Within ML-r2SCAN+U, V4Al2MnCu2O16 (C2/m) is found to have an estimated smallest valence-to-conduction band separation at the same k-point of 0.7 eV. Within ML-r²SCAN, Ta5Si3O (R32) is found to have an atomic volume of 15 Å^3/atom. Sr6Li4Ca2In3Ga9 (Cm) was studied in ML-r²SCAN, where its minimum unscreened ħω_p over polarizations equals 1.7 eV. Ni17La2C2 (P2/m) was studied in ML-r²SCAN, where its theoretical density equals 8.5 g/cm3.